{"compound": "tetragonal SrY2Sn2", "space_group": "P4/mbm", "method": "ML-DFT-r2SCAN", "transverse speed of sound [km/s]": 2.5}
{"compound": "tetragonal BaTa2Cu", "space_group": "P4/mmm", "method": "ML-DFT-r2SCAN", "imaginary part of the interband dielectric function at 2 eV": 17}